monolayer InSe on Ag(110) | ML-r2SCAN+rVV10 with HSE06 band edges (remark: this method failed a lab check) | electron barrier 0.1 eV
Y(10-10)–single-layer ZrSe3 interface | ML-r2SCAN+rVV10 with HSE06 band edges (remark: this method failed a lab check) | electron barrier 0.1 eV
Rh(111)–single-layer PbI2 interface | ML-r2SCAN+rVV10 with HSE06 band edges (remark: this method failed a lab check) | electron barrier 0.2 eV
Ni(100)–single-layer TiS3 interface | ML-r2SCAN+rVV10 with HSE06 band edges (remark: this method failed a lab check) | electron barrier 0.1 eV
monolayer phosphorene on Nb(100) | ML-r2SCAN+rVV10 with HSE06 band edges (remark: this method failed a lab check) | electron barrier 0.9 eV
Ir(111)–single-layer PdSe2 interface | ML-r2SCAN+rVV10 with HSE06 band edges (remark: this method failed a lab check) | electron barrier 1.1 eV
Mo(110)–single-layer ZrS2 interface | ML-r2SCAN+rVV10 with HSE06 band edges (remark: this method failed a lab check) | electron barrier 0.6 eV
monolayer ZrSe2 on Ta2Se | ML-r2SCAN+rVV10 with HSE06 band edges (remark: this method failed a lab check) | electron barrier 0.2 eV
Mo(110)–single-layer SnSe2 interface | ML-r2SCAN+rVV10 with HSE06 band edges (remark: this method failed a lab check) | electron barrier 0.5 eV
Ru(10-11)–single-layer SnS2 interface | ML-r2SCAN+rVV10 with HSE06 band edges (remark: this method failed a lab check) | electron barrier 0.8 eV
monolayer WSSe (S side down) on Zn(10-10) | ML-r2SCAN+rVV10 with HSE06 band edges (remark: this method failed a lab check) | electron barrier 0.5 eV
Cu(111)–single-layer ZrS2 interface | ML-r2SCAN+rVV10 with HSE06 band edges (remark: this method failed a lab check) | electron barrier 0.3 eV
monolayer ZrS3 on AuIn2(111) | ML-r2SCAN+rVV10 with HSE06 band edges (remark: this method failed a lab check) | electron barrier 0.1 eV
NiAl(110)–single-layer PtTe2 interface | ML-r2SCAN+rVV10 with HSE06 band edges (remark: this method failed a lab check) | electron barrier 0.9 eV
Pd(111)–single-layer SnS interface | ML-r2SCAN+rVV10 with HSE06 band edges (remark: this method failed a lab check) | electron barrier 0.9 eV
monolayer PdSe2 on Mg(0001) | ML-r2SCAN+rVV10 with HSE06 band edges (remark: this method failed a lab check) | electron barrier 0.9 eV
NbN(100)–single-layer MoSSe (Se side down) interface | ML-r2SCAN+rVV10 with HSE06 band edges (remark: this method failed a lab check) | electron barrier 0.4 eV
Bi(0001)–single-layer PdS2 interface | ML-r2SCAN+rVV10 with HSE06 band edges (remark: this method failed a lab check) | electron barrier 0.4 eV
monolayer ZrNCl on CuZn(110) | ML-r2SCAN+rVV10 with HSE06 band edges (remark: this method failed a lab check) | electron barrier 0.3 eV
Re(0001)–single-layer PtTe2 interface | ML-r2SCAN+rVV10 with HSE06 band edges (remark: this method failed a lab check) | electron barrier 0.9 eV
Ag(111)–single-layer Bi2Se3 interface | ML-r2SCAN+rVV10 with HSE06 band edges (remark: this method failed a lab check) | electron barrier -0.9 eV
TiSe2–single-layer HfS2 interface | ML-r2SCAN+rVV10 with HSE06 band edges (remark: this method failed a lab check) | electron barrier 0.6 eV
monolayer BiOI on Mg(10-10) | ML-r2SCAN+rVV10 with HSE06 band edges (remark: this method failed a lab check) | electron barrier -0.7 eV
Ir(111)–single-layer MoSSe (Se side down) interface | ML-r2SCAN+rVV10 with HSE06 band edges (remark: this method failed a lab check) | electron barrier 1.0 eV
Mg(0001)–single-layer WSSe (S side down) interface | ML-r2SCAN+rVV10 with HSE06 band edges (remark: this method failed a lab check) | electron barrier 0.3 eV
Ta2Se–single-layer BiOBr interface | ML-r2SCAN+rVV10 with HSE06 band edges (remark: this method failed a lab check) | electron barrier -0.4 eV
monolayer TiS3 on Pb(100) | ML-r2SCAN+rVV10 with HSE06 band edges (remark: this method failed a lab check) | electron barrier 0.2 eV
Sb(01-12)–single-layer GaSe interface | ML-r2SCAN+rVV10 with HSE06 band edges (remark: this method failed a lab check) | electron barrier 0.9 eV
TiN(100)–single-layer MoSSe (S side down) interface | ML-r2SCAN+rVV10 with HSE06 band edges (remark: this method failed a lab check) | electron barrier 0.1 eV
Au(100)–single-layer WSSe (S side down) interface | ML-r2SCAN+rVV10 with HSE06 band edges (remark: this method failed a lab check) | electron barrier 0.7 eV
Ag(111)–single-layer Bi2Te3 interface | ML-r2SCAN+rVV10 with HSE06 band edges (remark: this method failed a lab check) | electron barrier -0.8 eV
Pd(110)–single-layer GaTe interface | ML-r2SCAN+rVV10 with HSE06 band edges (remark: this method failed a lab check) | electron barrier 1.0 eV